Estimates for ideal, clean interfaces

bcc Na(100) on tetragonal CaHI(001) / ML-predicted r2SCAN+rVV10 (remark: this method failed a lab check: work of separation) / work of separation 0.17 J/m²
orthorhombic ScGe$_{2}$(010) on cubic Si(110) / ML-predicted r2SCAN+rVV10 (remark: this method failed a lab check: work of separation) / work of separation 2.47 J/m²
Cr(110) on N-terminated antiperovskite-structured Ti$_{3}$AlN(111) / ML-predicted r2SCAN+rVV10 (remark: this method has passed no lab check, and failed one on pairs that react) / work of separation 4.13 J/m²
bcc W(110) on rhombohedral Bi(01$\bar{1}$5) / ML-predicted r2SCAN+rVV10 / work of separation 2.35 J/m²
tetragonal WSi$_{2}$(110) on orthorhombic MoO$_{3}$(100) / ML-predicted r2SCAN+rVV10 (remark: this method failed a lab check: work of separation) / work of separation 1.73 J/m²
cubic Pd$_{3}$Sn(111) on cubic YSe(100) / ML-predicted r2SCAN+rVV10 / work of separation 1.93 J/m²
orthorhombic Ba$_{3}$P$_{4}$(100) on hexagonal LiO(10$\bar{1}$2) / ML-predicted r2SCAN+rVV10 / work of separation 2 J/m²
monoclinic Hf$_{2}$Te(001) on cubic PbSe(111) / ML-predicted r2SCAN+rVV10 (remark: this method failed a lab check: work of separation) / work of separation 0.82 J/m²
tetragonal Ni$_{3}$P(110) on orthorhombic LaAsTe(101) / ML-predicted r2SCAN+rVV10 (remark: this method failed a lab check: work of separation) / work of separation 1.25 J/m²
L21 Co$_{2}$FeAl(100) on β-PbF$_{2}$(110) / ML-predicted r2SCAN+rVV10 (remark: this method failed a lab check: work of separation) / work of separation 1.26 J/m²
trigonal Ti$_{2}$O(0001) on tetragonal CuBSe$_{2}$(110) / ML-predicted r2SCAN+rVV10 (remark: this method failed a lab check: work of separation) / work of separation 2.9 J/m²
fcc Al(111) on hexagonal NbB$_{2}$(0001) / ML-predicted r2SCAN+rVV10 / work of separation 4.18 J/m²